Estimated by a model fitted to DFT

estimated r²SCAN+rVV10 gives Pm-3m YMg(110) on Fd-3m Si(111) (remark: this method failed a lab check: work of separation) a work of separation of 2.9 J/m².
estimated r²SCAN+rVV10 predicts that I-42d CuAlTe2(001) on P63/mmc SrCuAs(10-10) has a work of separation of 1.2 J/m².
estimated r²SCAN+rVV10 predicts that a NdS(100)/MoSi2(001) stack has a work of separation of 1.7 J/m².
estimated r²SCAN+rVV10 predicts that Fm-3m Th(110) on P4/mmm MnIr(110) has a work of separation of 3.6 J/m².
estimated r²SCAN+rVV10 gives P63/mmc Nd(0001) on P-4m2 HgCdTe2(100) [zincblende (110)] (remark: this method failed a lab check: work of separation) a work of separation of 1.8 J/m².
estimated r²SCAN+rVV10 gives a Pt(100)/PtCoO2(11-20) stack a work of separation of 2.7 J/m².
estimated r²SCAN+rVV10 predicts that a TaN(11-20) [P-62m]/NiS(11-20) stack has a work of separation of 0.8 J/m².
estimated r²SCAN+rVV10 gives an Al(100)/YGe(001) stack a work of separation of 1.6 J/m².
estimated r²SCAN+rVV10 predicts that Cr(110) on HfO2(110) (polar orthorhombic hafnia structure) (remark: this method failed a lab check: a work of adhesion's change between two substrates) has a work of separation of 2.3 J/m².
estimated r²SCAN+rVV10 predicts that a Nb(110) coating on fluorite-type PbF2(110) (remark: this method failed a lab check: a work of adhesion's change between two substrates) has a work of separation of 1.3 J/m².
estimated r²SCAN+rVV10 gives Pnma Ni2Si(001) on P63/mmc Mg(0001) a work of separation of 2.8 J/m².
estimated r²SCAN+rVV10 predicts that a K2Pt(110)/Mg2Ge(110) stack has a work of separation of 1 J/m².